Estimates, from a fitted model

Students should remember that NaEuH3 (space group Pm-3m) has an ML-estimated energy gap of 1.28 eV.
Students should remember that MnCr2PbS5 has an ML-estimated energy gap of 1.08 eV.
Students should remember that CuC2(SeN)2 has an ML-estimated energy gap of 2.82 eV.
Students should remember that GdAl3Sr2O8 has an ML-estimated coefficient of linear thermal expansion of 13 10⁻⁶/K.
Students should remember that Ti0.28Ta0.69V0.006Cr0.024C has an ML-estimated Young's modulus of 507 gigapascals.
Students should remember that Ag2Te2O7 has an ML-estimated direct gap of 1.70 eV.
Students should remember that Zn2Co3H29N7Br7O7 has an ML-estimated highest Raman-active frequency of 2900 cm⁻¹.
Students should remember that Fe2S2O7 has an ML-estimated energy gap of 2.28 eV.
Students should remember that Mo0.08Ta0.92S2 has an ML-estimated formation energy of -1.4 eV/atom.
Students should remember that Au51Sc14 has an ML-estimated formation energy of -0.57 eV/atom.
Students should remember that KB2SbS6 has an ML-estimated refractive index n of 2.33.
Students should remember that K2BaGa2H10 has an ML-estimated formation energy of -0.28 eV/atom.